Estimates, from a fitted model

For each compound: ML-estimated band-gap energy [eV]; ML-estimated thermal conductivity [W/(m K)]; ML-estimated Youngs modulus [GPa]; ML-estimated formation enthalpy [eV/atom]
Li2.85Au0.15AlP2, 2.11, 3.3, 87, -0.79
Fe(ClO3)3, 3.00, 2.5, 33.5, -0.30
ZnO0.8S0.2, 2.90, 11, 107, -1.64
MgBi2Se4, 0.59, 0.9, 53, -0.61
Cu2BiP2S7, 1.62, 0.9, 44.3, -0.36
K6Hg3Ge6PbSe19, 1.98, 0.47, 27.2, -0.65
monoclinic InBi2ClO4 (C2/m, No. 12), 2.42, 2.0, 92, -1.51
Lu(InSe2)3, 1.35, 0.8, 48.2, -0.97
PbZr0.34Ti0.66O3, 3.73, 1.6, 108, -2.58
Ca0.74Cd0.26O, 4.29, 7.1, 175, -2.80
Ba0.9Zn0.1BrI, 5.04, 0.56, 28.7, -2.26
cubic Sr2In0.5Eu0.5TaO6 (Fm-3m, No. 225), 3.35, 2.6, 184, -3.25
GeTeO, 1.67, 3.4, 33.6, -0.89
hexagonal SiGa0.05C0.95 (P63mc, No. 186), 2.69, 130, 394, -0.32
Cs5.94Tl0.06MnCl8, 5.22, 0.59, 19.9, -2.16
HfI0.2Br0.8N, 2.60, 4.5, 73, -1.82